All results below come from a machine-learned surrogate that estimates what the named method would give; none is a calculation or measurement. Some random noise has been added.

ML-predicted DFT-r2SCAN interfacial segregation energy for P on the Si sublattice at the interface between niobium and SiGe (110) (remark: an idealized interface): about -1.6 eV.
Question: For the H_i defect in the interfacial region of erbium bismuthide (relaxed from COD 1539423)/silicon (110) (remark: an idealized interface), what is the best-site segregation energy in ML-predicted DFT-r2SCAN? Answer: -1.8 eV.
ML-predicted DFT-r2SCAN segregation energy (dopant energy at the best interface site minus that inside the semiconductor) for the Hf interstitial in the interfacial region of Be₅Au (relaxed from COD 1510596)/silicon (001) (remark: an idealized interface): -2.5 eV.
For reference, the ML-predicted DFT-r2SCAN best-site segregation energy for one Te atom in place of a host Ge atom at the interface of germanium (001) with an overlayer of Ca₅Si₃ (relaxed from COD 1525743) (remark: an idealized interface) is -2.2 eV.
At the ML-predicted DFT-r2SCAN level, the segregation energy for a single H interstitial at the AuCu₃/silicon (001) interface (remark: an idealized interface) is about -1.0 eV.
With exchange and correlation described by ML-predicted DFT-r2SCAN, the segregation energy (minimum dopant energy over interface sites minus its energy within the semiconductor) for an interface between hafnium nitride (rock salt) and germanium (110) containing the Mg-on-Ge substitution (remark: an idealized interface) is about -0.75 eV.
Property: interface segregation energy (lowest-energy interface site minus semiconductor bulk site); system: Bi at a site normally held by Si at the interface of lanthanum on silicon (111) (remark: an idealized interface); ML-predicted DFT-r2SCAN value: about -0.5 eV.
Based on ML-predicted DFT-r2SCAN, the segregation energy per dopant atom for N at an interstitial site at the interface of silicon (001) with an overlayer of YGa₆ (remark: an idealized interface) is estimated at about -2.46 eV.
Here the bulk-to-interface transfer energy (dopant energy at the best interface site minus that in the semiconductor) for substitutional N at the interface that SiGe₃ (001) forms with a-Hf₀.₇Ga₀.₃O₁.₈₅ (remark: an idealized interface; a learned potential made the glass) is given by ML-predicted DFT-r2SCAN as -1.41 eV.
At the ML-predicted DFT-r2SCAN level, the energy of segregation (dopant at the optimal interface site minus dopant in the semiconductor) for a single Cr interstitial at an interface site in the Er₅Si₃ (Mn5Si3 type)/silicon (111) stack (remark: an idealized interface) is about -2.3 eV.
In the ML-predicted DFT-r2SCAN description of the Mo_i defect at the interface of silicon (001) with an overlayer of a-AlO₁.₂₉N₀.₁₄ (remark: an idealized interface; a learned potential made the glass), the bulk-to-interface segregation energy is 0.1 eV.
When substitutional Ga on the Si site at the interface of PdGa on silicon (001) (remark: an idealized interface) is treated with ML-predicted DFT-r2SCAN, the solute segregation energy (energy with the dopant at its preferred interface site less that with it in the semiconductor) is about -1.0 eV.
Result for the Zn_Si substitutional defect sitting between the lanthanum monogermanide film and the silicon (001) surface (remark: an idealized interface), ML-predicted DFT-r2SCAN level, segregation energy per dopant atom: about -1.4 eV.
Within ML-predicted DFT-r2SCAN, the solute segregation energy (energy with the dopant at its preferred interface site less that with it in the semiconductor) for an extra W atom between lattice sites at an interface site in the bismuth/silicon (001) stack (remark: an idealized interface) comes to about -0.5 eV.
Property: segregation energy (minimum dopant energy over interface sites minus its energy within the semiconductor); system: interstitial Mn at the buried interface of trinickel silicide-covered SiGe (001) (remark: an idealized interface); ML-predicted DFT-r2SCAN value: -2.67 eV.
Density functional theory with ML-predicted DFT-r2SCAN puts the energy of segregation (dopant at the optimal interface site minus dopant in the semiconductor) for a-Y₀.₈Al₀.₂O₁.₅ on silicon (001) with C on a host lattice site at the interface (remark: an idealized interface; a learned potential made the glass) at -1.1 eV.
